Estimated by a model fitted to DFT

Crystal & Theory & Remark & Work of separation [J/m²] \\
\hline
Fd$\bar{3}$m ZnAl$_{2}$S$_{4}$(100) covered by R$\bar{3}$m BaGeF$_{6}$(10$\bar{1}$0) & ML-estimated r2SCAN+rVV10 & - & 0.45 \\
P21212 Pd7Se4(010) on P63/mmc Dy(10-10) & ML-estimated r2SCAN+rVV10 & - & 3.81 \\
Tl(0001) coating on rutile-structured GeO$_{2}$(101) & ML-estimated r2SCAN+rVV10 & this method failed a lab check: a work of adhesion's change between two substrates & 0.84 \\
R-3m Ba3V2O8(01-12) on P-43m Cu3NbSe4(110) & ML-estimated r2SCAN+rVV10 & - & 0.9 \\